# Learned estimates of DFT results for possibly hypothetical materials (not first-principles results)

When Ba2SrLa2Sb4 (barium strontium lanthanum antimonide) in P1, No. 1 is calculated with ML-r²SCAN+rVV10, the formation energy is -1.37 eV per atom.
When Sr2CrRe2O12 (strontium chromium rhenium oxide) in P2_1, No. 4 is calculated with ML-DD-r²SCANH with spin-orbit coupling, the predicted band gap is 5.78 eV.
We ran an ML model of a dielectric-dependent hybrid + SOC on the La0.5Bi0.5ScO3–KTaO3 heterointerface (substrate: GdScO3(001)) (remark: this method failed a lab check) and found that its electron barrier from the first layer into the second is -1.06 eV.
We ran ML-r²SCAN+rVV10 on Li (110) [Im-3m]/Mn5Ge3 (10-10) [P6_3/mcm] (remark: this method failed a lab check) and found that its work of separation is 1.97 J/m².
When the LiH (100) [Fm-3m]/RbErO2 (0001) [R-3m] interface is calculated with ML-r²SCAN+rVV10 with HSE06 band edges (remark: 4f levels left out), the valence offset (film less substrate) is -2.83 eV.
When a (001) slab of Au3Ge (gold germanide) in I-42d, No. 122 is calculated with ML-RPBE, the adsorption energy of N by RPBE is 1.78 eV.
When a (111) slab of Y4CdIn3 intermetallic in P4/mmm, No. 123 is calculated with ML-r²SCAN, the work function is 3.57 eV.
We ran ML-r²SCAN on ScZrSn intermetallic in P4/nmm, No. 129 and found that its shear modulus is 36.5 GPa.
We ran ML-r²SCAN with HSE06 band edges on AlP (001) with a Zr2Ni overlayer (remark: this method failed a lab check) and found that its electron barrier is 0.48 eV.
When Mg3Co2F12 in P-421m is calculated with ML-r²SCAN, the formation energy is -3.05 eV per atom.
When Sb2TeSe2 in R3m, No. 160 is calculated with ML-r²SCAN, the mean lattice thermal conductivity with one isotope of each element at 300 K by the Boltzmann equation in r2SCAN is 1.19 W/(m K).
When Au (100) [Fm-3m]/Ru (0001) [P6_3/mmc] is calculated with ML-r²SCAN+rVV10 (remark: this method failed a lab check), the work of separation is 3.48 J/m².
We ran ML-HSE on platinum substituting for bismuth in bismuth triborate in P2_1/c, No. 14 (remark: further charges may be stable) and found that its transition level above valence band (0/-1) is 1.84 eV.
When Ti6Zn9Ga20Pt9 intermetallic in P3, No. 143 is calculated with ML-r²SCAN, the bulk modulus is 128 GPa.
We ran ML-HSE on Ba2CoIr3O12 (barium cobalt iridium oxide) in C2/m, No. 12 and found that its predicted band gap is 0.03 eV.
We ran ML-r²SCAN+rVV10 on amorphous GeSiSe (atomic ratio Ge:Si:Se = 24:48:28) (remark: a learned potential made the glass) and found that its Young's modulus is 65 GPa.